Estimated by a model fitted to DFT

crystal	symmetry	case	method	result
α-quartz SiO2	-	complex of a F interstitial and a Fe interstitial	ML-DFT-HSE06	pair binding energy (positive if bound) for F(i)^{-} + Fe(i)^{+} ⇌ (F(i)-Fe(i))^{0} 1.57 eV
monoclinic HfO2	P21/c	complex of substitutional Ca on the Hf site and substitutional I on the O site	ML-estimated DFT-HSE06	pair binding energy (positive if bound) for Ca(Hf)^{0} + I(O)^{5+} ⇌ (Ca(Hf)-I(O))^{5+} 2.31 eV
cubic BN	-	complex of substitutional In on the B site and substitutional Mg on the B site	ML-estimated DFT-HSE06	pair binding energy (positive if bound) for neutral pair from neutral constituents 0.58 eV
diamond-cubic Ge	Fd-3m	interstitial Co next to interstitial Mn	ML-estimated DFT-HSE06	pair binding energy (positive if bound) for Co(i)^{+} + Mn(i)^{+} ⇌ (Co(i)-Mn(i))^{2+} 0.13 eV
sphalerite (ZnS)	-	complex of substitutional Ca on the Zn site and substitutional Li on the Zn site	ML-predicted DFT-HSE06	pair binding energy (positive if bound) for Ca(Zn)^{0} + Li(Zn)^{-} + h⁺ ⇌ (Ca(Zn)-Li(Zn))^{0} 0.14 eV
HfZrO4	Pc	Lu on Zr's site next to Ti on Zr's site, an ordered alloy	surrogate DFT-HSE06	pair binding energy (positive if bound) for Lu(Zr)^{-} + Ti(Zr)^{0} ⇌ (Lu(Zr)-Ti(Zr))^{-} 0.1 eV
monoclinic ZrO2	-	complex of substitutional C on the O site and substitutional Mo on the Zr site	estimated DFT-HSE06	pair binding energy (positive if bound) for C(O)^{2-} + Mo(Zr)^{+} ⇌ (C(O)-Mo(Zr))^{-} 1.68 eV
tungstenite (WS2)	P63/mmc	complex of substitutional Ti on the W site and an O interstitial	ML-DFT-HSE06	pair binding energy (positive if bound) for Ti(W)^{-} + O(i)^{0} ⇌ (Ti(W)-O(i))^{-} 0.47 eV
ZnO	-	complex of a C interstitial and a Fe interstitial	surrogate DFT-HSE06	pair binding energy (positive if bound) for C(i)^{+} + Fe(i)^{2+} ⇌ (C(i)-Fe(i))^{3+} -0.42 eV
alpha-SnO	-	complex of substitutional Li on the Sn site and an O monovacancy	ML-predicted DFT-HSE06	pair binding energy (positive if bound) for p-type limit, E_F = E_v 0.63 eV
hexagonal La2O3	P-3m1	complex of substitutional Ca on the La site and substitutional F on the O site	ML-estimated DFT-HSE06	pair binding energy (positive if bound) for Ca(La)^{0} + F(O)^{+} ⇌ (Ca(La)-F(O))^{+} 0.21 eV
cubic Y2O3	-	complex of substitutional W on the Y site and substitutional Zr on the Y site	estimated DFT-HSE06	pair binding energy (positive if bound) for W(Y)^{0} + Zr(Y)^{+} ⇌ (W(Y)-Zr(Y))^{+} 0.21 eV
rhombohedral LaAlO3	R-3c	Lu on La's site next to a vacancy of Al	surrogate DFT-HSE06	pair binding energy (positive if bound) for neutral pair from neutral constituents 0.18 eV
β-Si3N4	P63/m	La on Si's site next to Ti on Si's site	ML-estimated DFT-HSE06	pair binding energy (positive if bound) for La(Si)^{+} + Ti(Si)^{0} ⇌ (La(Si)-Ti(Si))^{+} 0.54 eV
2H-WSe2	P63/mmc	complex of a C interstitial and a Co interstitial	estimated DFT-HSE06	pair binding energy (positive if bound) for C(i)^{2+} + Co(i)^{+} ⇌ (C(i)-Co(i))^{3+} -0.6 eV
GaP	-	complex of substitutional Nb on the Ga site and substitutional Ta on the Ga site	surrogate DFT-HSE06	pair binding energy (positive if bound) for Nb(Ga)^{0} + Ta(Ga)^{0} ⇌ (Nb(Ga)-Ta(Ga))^{0} 0.34 eV